Calculated results with some random noise added

indium gallium zinc oxide in P2/m, no. 10, hydrogen-nitrogen pair (H_i–N_O), an ordered alloy | approximate HSE06 (remark: N_O–H_i(+5) may not be converged; N_O(+5) may not be converged) | binding energy (positive if they attract) (Fermi level at the valence band's top): -1.57 eV
β-Ga2O3 in C2/m, Mg on Ga's site next to Sn on Ga's site | approximate HSE06 | binding energy (positive if they attract) (Mg_Ga(0) + Sn_Ga(+1) → Mg_Ga–Sn_Ga(+1)): 0.21 eV
C-type scandium(III) oxide, vacancy-zirconium pair (v_O–Zr_Sc) | approximate HSE06 | binding energy (positive if they attract) (Zr_Sc(0) + v_O(0) → Zr_Sc–v_O(0)): 0.43 eV
rutile titanium(IV) oxide, niobium-fluorine pair (Nb_Ti–F_O) | approximate HSE06 (remark: sensitive to the host's soft mode) | binding energy (positive if they attract) (Fermi level at the host's own trapped electron's level): 0.14 eV
beta-trisilicon tetranitride, vacancy-titanium pair (v_Si–Ti_Si) | approximate HSE06 (remark: Ti_Si–v_Si(-4) may not be converged; Ti_Si–v_Si can rearrange into a lower defect; v_Si(-4) may not be converged; v_Si can rearrange into a lower defect) | binding energy (positive if they attract) (Ti_Si(0) + v_Si(-4) → Ti_Si–v_Si(-4)): 1.48 eV
theta-aluminium oxide, hydrogen-hydrogen pair (H_i–H_i) | approximate HSE06 | binding energy (positive if they attract) (Fermi level at mid-gap): -0.58 eV
CuAu-I ordered InGaAs2 in P-4m2, no. 115, sulfur-sulfur pair (S_As–S_As), an ordered alloy | approximate HSE06 | binding energy (positive if they attract) (Fermi level at mid-gap): -0.43 eV
zinc-blende indium monophosphide, phosphorus-phosphorus pair (P_In–P_In) | approximate HSE06 | binding energy (positive if they attract) (P_In(0) + P_In(0) + 2 e⁻ → P_In–P_In(-2)): 1.23 eV
hafnium zirconate in Pc, no. 7, tungsten-lanthanum pair (W_Hf–La_Hf), an ordered alloy | approximate HSE06 | binding energy (positive if they attract) (La_Hf(-1) + W_Hf(0) → La_Hf–W_Hf(-1)): -0.47 eV
bixbyite indium sesquioxide in Ia-3, no. 206, oxygen–indium divacancy (v_O–v_In) | approximate HSE06 (remark: the host may rearrange around v_In–v_O(+2)) | binding energy (positive if they attract) (Fermi level at mid-gap): 1.27 eV
zinc-blende gallium monoarsenide in F-43m, no. 216, zinc-silicon pair (Zn_Ga–Si_Ga) | approximate HSE06 | binding energy (positive if they attract) (between neutral defects): 1.3 eV
diamond cubic elemental silicon in Fd-3m, no. 227, hydrogen-aluminum pair (H_i–Al_Si) | approximate HSE06 | binding energy (positive if they attract) (Al_Si(-1) + H_i(+1) → Al_Si–H_i(0)): 0.94 eV
2H-molybdenum(IV) sulfide, vacancy-oxygen pair (v_S–O_S) | approximate HSE06 | binding energy (positive if they attract) (between neutral defects): 0 eV
wurtzite AlN in P63mc, Li on Al's site next to Mg on Al's site | approximate HSE06 | binding energy (positive if they attract) (between neutral defects): 0.47 eV
4H-SiC in P63mc, vanadium (V, which isn't a vacancy) on Si's site next to a vacancy of C | approximate HSE06 | binding energy (positive if they attract) (vanadium_Si(-1) + v_C(-1) → vanadium_Si–v_C(-2)): 2.74 eV
MgO in Fm-3m, Na on Mg's site next to a vacancy of Mg | approximate HSE06 | binding energy (positive if they attract) (Na_Mg(-1) + v_Mg(+1) → Na_Mg–v_Mg(0)): 0.47 eV
cubic gallium monophosphide, vacancy-magnesium pair (v_Ga–Mg_Ga) | approximate HSE06 (remark: Mg_Ga–v_Ga can rearrange into a lower defect; v_Ga can rearrange into a lower defect) | binding energy (positive if they attract) (Mg_Ga(-1) + v_Ga(-1) → Mg_Ga–v_Ga(-2)): 0.37 eV
2H-tungsten(IV) sulfide, oxygen-nitrogen pair (O_S–N_S) | approximate HSE06 (remark: N_S–O_S(0) has its parts in two layers) | binding energy (positive if they attract) (N_S(0) + O_S(0) → N_S–O_S(0)): -0.07 eV
monoclinic zirconium oxide in P21/c, no. 14, niobium-calcium pair (Nb_Zr–Ca_Zr) | approximate HSE06 | binding energy (positive if they attract) (Ca_Zr(-2) + Nb_Zr(+1) → Ca_Zr–Nb_Zr(-1)): 0.54 eV
hexagonal La2O3 in P-3m1, N on O's site next to interstitial H | approximate HSE06 | binding energy (positive if they attract) (between neutral defects): 4.32 eV
diamond (carbon), phosphorus-phosphorus pair (P_C–P_C) | approximate HSE06 (remark: P_C–P_C(-2) has rearranged away from the named sites; the host may rearrange around P_C–P_C(-2)) | binding energy (positive if they attract) (P_C(0) + P_C(0) + 2 e⁻ → P_C–P_C(-2)): 3.54 eV
hexagonal boron nitride, vacancy-carbon pair (v_B–C_B) | approximate HSE06 (remark: v_B can rearrange into a lower defect) | binding energy (positive if they attract) (between neutral defects): 3.66 eV
Cu2O in Pn-3m, Mg on Cu's site next to Zn on Cu's site | approximate HSE06 (remark: the host may rearrange around Mg_Cu–Zn_Cu(0)) | binding energy (positive if they attract) (Mg_Cu(0) + Zn_Cu(0) → Mg_Cu–Zn_Cu(0)): 1.44 eV
alpha-quartz silicon(IV) oxide, vacancy-phosphorus pair (v_Si–P_Si) | approximate HSE06 (remark: P_Si–v_Si(-1) has rearranged away from the named sites; the host may rearrange around P_Si–v_Si(-1); the host may rearrange around v_Si(-2)) | binding energy (positive if they attract) (P_Si(+1) + v_Si(-2) → P_Si–v_Si(-1)): 3.8 eV